Values estimated by a neural network for real and hypothetical materials (not first-principles results):

ML-r²SCAN+rVV10 run on amorphous HfOxNy (O:N = 48:52) (remark: a learned potential made the glass) finished: formation energy per atom (E_form) = -2.64 eV/atom
ML-r²SCAN run on V2CrFeO8 in #12, neutral O-site vacancy (v_{O}), O-rich finished: ΔE_f = 3.96 eV
ML-r²SCAN+U run on Mn3Cr3Ti2O16 in P1, (102) surface, from the bulk band edges finished: E_vac − E_VBM = 6.78 eV
ML-r²SCAN+rVV10 with HSE06 band edges run on cubic InSb (110)/cubic GaSb (100) junction finished: valence band offset of InSb with respect to GaSb = -0.10 eV
ML-r²SCAN+rVV10 run on Na2PbO6H6 in #148 finished: conduction-band effective mass = 0.53 mₑ
ML-r²SCAN and HSE06 run on ordered Zn0.5Hg0.5Cr2S4 in #216 finished: high-frequency dielectric constant = 7.93
ML-r²SCAN run on YCuO2 in R-3m, temperature: 300 finished: isotope-pure κ_ph at T = 300 K, averaged over directions (BTE, r2SCAN) = 22.2 W m-1 K-1
ML-r²SCAN with HSE06 band edges run on ordered Cd0.5Zn0.5Se in #33, substitutional Ni on the Cd site (Ni_{Cd}) (remark: further charges may be stable) finished: trap level E_t − E_v (+/0) = 0.20 eV
ML-r²SCAN+rVV10 run on B1 MgO (100) deposited on tetragonal CuInSe2 (101) (remark: this method failed a lab check) finished: work per unit area to separate the interface into two free surfaces = 0.30 J/m²
ML-r²SCAN with HSE06's shift run on amorphous Ta0.84Ga0.16O2.34 (remark: a learned potential made the glass; this method failed a lab check) finished: predicted optical band gap E_g from the Tauc plot = 4.72 eV
ML-r²SCAN run on AuNpP2O8 in #2 finished: effective mass of a hole (m*_h) = 9.5 mₑ
ML-r²SCAN+rVV10 run on 1L-BiOCl supported on Au (110) finished: unrelaxed W_sep = 0.44 J/m²
ML-r²SCAN run on SnPt3Sr2Ge4 in #115 finished: predicted band-gap energy = 0.00 eV
ML-HSE06 run on MgZnSi2As4 in I-4, As vacancy (remark: further charges may be stable) finished: trap level E_t − E_v (0/−) = 0.79 eV
ML-r²SCAN run on Sn2ZnMoO6 in Fm-3m, at 300 K finished: k_L (no isotope scattering) = 1.55 W m-1 K-1
ML-r²SCAN with hybrid band edges run on amorphous Al0.7Ca0.3O1.35 on 4H-SiC (remark: a learned potential made the glass; this method failed a lab check) finished: conduction band offset (CBO, Al0.7Ca0.3O1.35 minus 4H-SiC) = 0.78 eV